Machine-learning estimates for possibly hypothetical materials

compound & space group & method & static dielectric constant \\
\hline
Rb2ThF6 & P-62m, no. 189 & ML-r²SCAN & 7.8 \\